Compound; Functional; Interface energy [J/m²]
CaGe/GaSb(110) Schottky junction; ML-r²SCAN; -0.12
Zr2Pd/diamond(110) Schottky junction; ML-r²SCAN; 2.77
RhSn/ZnO(10-10) Schottky junction; ML-r²SCAN; 1.25
VRh/O-terminated diamond(001) Schottky junction; ML-r²SCAN; -3.57
W2B/SiGe(001) Schottky junction; ML-r²SCAN; 1.77
TiSb/AlN(10-10) Schottky junction; ML-r²SCAN; 1.88
TiSi2/diamond(001) Schottky junction; ML-r²SCAN; 3.53
RhGe/InGaP2(110) Schottky junction; ML-r²SCAN; 0.76